Rough figures, taken from calculations and perturbed at random.

The approximate HSE06 number for the binding energy (positive if they attract) (between neutral defects) of Sr at the La position neighboring Y at the La position in hexagonal lanthanum(III) oxide is 0.15 eV.
In this work, the binding energy (positive if they attract) (between neutral defects) for Cl at the O position neighboring In at the Ga position in monoclinic gallia at the approximate HSE06 level is -0.01 eV.
Question: For Ag at the Zn position neighboring S at the O position in ZnO (zinc monoxide), what is the binding energy (positive if they attract) (between neutral defects) in approximate HSE06? Answer: -0.01 eV.
In the case of Zn at the Al position neighboring an O vacancy in alpha-aluminium oxide (R-3c), the binding energy (positive if they attract) (between neutral defects) from approximate HSE06 is 4.9 eV.
According to approximate HSE06, the binding energy (positive if they attract) (between neutral defects) for As on N's site next to Zn on Ga's site in wurtzite GaN (P63mc) (remark: As_N–Zn_Ga can rearrange into a lower defect) equals 1.10 eV.
Estimated binding energy (positive if they attract) (between neutral defects) for Sc at the Ga position neighboring a N vacancy in GaN (gallium mononitride) (approximate HSE06): 0.21 eV.
Our approximate HSE06 estimate of the binding energy (positive if they attract) (between neutral defects) for Si at the Hf position neighboring Zr at the Hf position in monoclinic hafnium dioxide is about -0.75 eV.
The binding energy (positive if they attract) (between neutral defects) obtained with approximate HSE06 for F at the O position neighboring La at the Hf position in hafnon (hafnium(IV) silicate) is 5.80 eV.
We report the approximate HSE06 binding energy (positive if they attract) (between neutral defects) for Cl at the C position neighboring Ti at the Si position in 4H-carborundum as about 1.20 eV.
The table lists the approximate HSE06 binding energy (positive if they attract) (between neutral defects) for B on C's site next to F on C's site in 4H-SiC (P63mc) as about 3.33 eV.
For Ge at the Ga position neighboring Si at the Ga position in beta-gallia (C2/m), the approximate HSE06 binding energy (positive if they attract) (between neutral defects) is -0.3 eV.
The short answer is that the approximate HSE06 binding energy (positive if they attract) (between neutral defects) for Au on Si's site next to interstitial O in diamond cubic Si (Fd-3m) is about 0.7 eV.
Result for Se at the P position neighboring a H interstitial defect in InP (indium monophosphide), approximate HSE06 level, binding energy (positive if they attract) (between neutral defects): 0.84 eV.
Note that the approximate HSE06 binding energy (positive if they attract) (between neutral defects) for Al at the La position neighboring a La vacancy in hexagonal lanthanum(III) oxide (remark: the host may rearrange around Al_La–v_La(0); Al_La–v_La can rearrange into a lower defect; the host may rearrange around v_La(0)) is 0.5 eV.
In the approximate HSE06 description of N at the O position neighboring Si at the Hf position in monoclinic hafnium dioxide (P2_1/c), the binding energy (positive if they attract) (between neutral defects) is about 0.39 eV.
The value we adopt for the approximate HSE06 binding energy (positive if they attract) (between neutral defects) of Sn on Ge's site next to Sn on Ge's site in zinc-blende SiGe (F-43m, an ordered alloy) (remark: Sn_Ge–Sn_Ge(0) can rearrange into a lower defect; Sn_Ge(0) can rearrange into a lower defect) is about -0.3 eV.
As for Be at a substitutional site neighboring Sn at a substitutional site in cubic C (carbon) (Fd-3m), the binding energy (positive if they attract) (between neutral defects) with approximate HSE06 comes out at about 5.45 eV.
